* amorphous Ti85Zr15 oxynitride with 48% N: ML-DFT-r2SCAN (remark: a learned potential made the glass) static dielectric constant ε$_{0}$ 36
* amorphous Hf$_{0.49}$Zr$_{0.25}$Ti$_{0.14}$La$_{0.12}$O$_{1.94}$: ML-DFT-r2SCAN (remark: a learned potential made the glass) static dielectric constant ε$_{0}$ 22
* amorphous Nb$_{0.6}$Ga$_{0.3}$Ta$_{0.1}$O$_{2.2}$: ML-DFT-r2SCAN (remark: a learned potential made the glass) static dielectric constant ε$_{0}$ 17
* amorphous Ga$_{0.55}$In$_{0.23}$Sn$_{0.22}$O$_{1.61}$: ML-DFT-r2SCAN (remark: a learned potential made the glass) static dielectric constant ε$_{0}$ 13
* amorphous Hf64Zr23Y13 oxynitride with 50% N: ML-DFT-r2SCAN (remark: a learned potential made the glass) static dielectric constant ε$_{0}$ 25
* amorphous In$_{0.51}$Ge$_{0.39}$Zn$_{0.1}$O$_{1.645}$: ML-DFT-r2SCAN (remark: a learned potential made the glass) static dielectric constant ε$_{0}$ 13
* amorphous Ta$_{0.62}$Bi$_{0.3}$Ti$_{0.08}$O$_{2.16}$: ML-DFT-r2SCAN (remark: a learned potential made the glass) static dielectric constant ε$_{0}$ 23
* amorphous SiAlHfO$_{x}$N$_{y}$ (Si:Al:Hf = 58:23:19, O:N = 46:54): ML-DFT-r2SCAN (remark: a learned potential made the glass) static dielectric constant ε$_{0}$ 10